Rough figures, taken from calculations and perturbed at random.

The rigid work of separation that approximate r2SCAN meta-GGA assigns to a crystalline Zr3AlC4 gate electrode on Al2O3, with 4.5 interfacial O atoms per nm² (remark: a learned potential made the glass) is about 2.79 J/m^2.
Evaluating the unrelaxed W_sep for MoSe2 monolayer/NiSi2(110) with approximate r2SCAN+rVV10 gives about 0.51 J/m^2.
Density functional theory with approximate r2SCAN+rVV10 puts the unrelaxed W_sep for ZrNCl monolayer/Au(111) at 0.36 J/m^2.
Estimated rigid work of separation for crystalline Nb3TiC4 on amorphous Al2O3 with 4.5 O/nm² between them (remark: a learned potential made the glass) (approximate r2SCAN meta-GGA): about 2.04 J/m^2.
